Machine-learning estimates, not calculations

orthorhombic IrSi (010) on tetragonal CuInS₂ (101) by ML-r2SCAN+rVV10 (remark: this method failed a lab check: work of separation) => work of separation W_sep 1.76 J/m^2